Approximate values: calculated results with some random noise added.

Density functional theory with approximate r2SCAN puts the E$_{seg}$,min for Ti in the Co matrix (T = 650 K) at about -1.13 eV.
With the approximate r2SCAN functional, the E$_{seg}$,min for Ge in the Ta matrix (T = 650 K) works out to -2.1 eV.
Note that the approximate r2SCAN E$_{seg}$,min for Cu in the Ta matrix (T = 800 K) is -1.37 eV.
For a system consisting of Mo in the W matrix (T = 800 K), the approximate r2SCAN E$_{seg}$,min is -0.20 eV.
Approximate r2SCAN puts the E$_{seg}$,min for Rh in the Co matrix (T = 700 K) at -0.9 eV.
As for P in the W matrix (T = 900 K), the E$_{seg}$,min with approximate r2SCAN comes out at -3.00 eV.
The approximate r2SCAN result for the E$_{seg}$,min of Zn in the Ti matrix (T = 750 K) is -0.4 eV.
As for Al in the Ni matrix (T = 650 K), the E$_{seg}$,min with approximate r2SCAN comes out at -0.06 eV.
If approximate r2SCAN is used for Sb in Ni at 600 K, the resulting E$_{seg}$,min is about -1.04 eV.
